formula	method	unrelaxed work of separation [J/m²]
1L BiOBr on a ZrTe2 electrode	ML-r2SCAN+rVV10	0.21
1L MoSSe (Se side down) on an Ir(111) electrode	ML-r2SCAN+rVV10	1.17